Surrogate-model predictions

| Formula | Case | Theory | Kinetic barrier to long-range diffusion [eV] |
|---|---|---|---|
| bixbyite Sc2O3 | Sn atom at an interstitial site, q = +2 | ML-r2SCAN | 1.65 |